Estimates for ideal, clean interfaces

At the ML-estimated r2SCAN+rVV10 level, VTc(100) deposited on RbErS2(10-14) (remark: this method failed a lab check: work of separation) shows an interface separation energy of 1.54 J m-2. At the ML-estimated r2SCAN+rVV10 level, SrGa4(101) deposited on NiSi(001) shows an interface separation energy of 2.15 J m-2. According to ML-estimated r2SCAN+rVV10, SrPd2(111) deposited on SmRh(111) has an interface separation energy of 2.59 J m-2. At the ML-estimated r2SCAN+rVV10 level, Cu2HgSiS4(010) deposited on ε-GaSe(0001) shows an interface separation energy of 0.28 J m-2. At the ML-estimated r2SCAN+rVV10 level, ZrH2(101) deposited on VB2(10-12) shows an interface separation energy of 3.35 J m-2. According to ML-estimated r2SCAN+rVV10, LuNiSb(100) deposited on BaCeO3(010) has an interface separation energy of 1.9 J m-2. At the ML-estimated r2SCAN+rVV10 level, Pm-3m Sc3InN(100) on I4/m Ta4N5(100) shows an interface separation energy of 3.69 J m-2. At the ML-estimated r2SCAN+rVV10 level, Fd-3m YPt2(110) on F-43m NbRuSb(110) (remark: this method failed a lab check: work of separation) shows an interface separation energy of 2.82 J m-2. At the ML-estimated r2SCAN+rVV10 level, Ge(100) deposited on MgAl2O4(100) shows an interface separation energy of 1.48 J m-2. According to ML-estimated r2SCAN+rVV10, AlB2-type YSi2(11-20) deposited on Ag2BaGeS4(001) (remark: this method failed a lab check: work of separation) has an interface separation energy of 0.63 J m-2. At the ML-estimated r2SCAN+rVV10 level, P4/mbm Hf3Ge2(111) on Pm-3m LuMg(100) shows an interface separation energy of 2.95 J m-2. According to ML-estimated r2SCAN+rVV10, F-43m ScAuSn(110) on P4/nmm LiOH(001) has an interface separation energy of 0.66 J m-2. At the ML-estimated r2SCAN+rVV10 level, YbHg(111) deposited on YCo5(11-21) shows an interface separation energy of 2.67 J m-2. According to ML-estimated r2SCAN+rVV10, Ni(111) bonded to LaScO3(100) (orthorhombic perovskite type) (remark: this method failed a lab check: a work of adhesion's change between two substrates) has a work of interfacial separation per unit area of 1.57 J m-2. At the ML-estimated r2SCAN+rVV10 level, Ba(110) bonded to Sc-terminated ScB2(0001) (aluminium diboride type) (remark: this method has passed no lab check, and failed one on pairs that react) shows a work of interfacial separation per unit area of 1.39 J m-2. According to ML-estimated r2SCAN+rVV10, Mo(110) bonded to C(001) (diamond structure) (remark: this method failed its lab check) has a work of interfacial separation per unit area of 4.22 J m-2.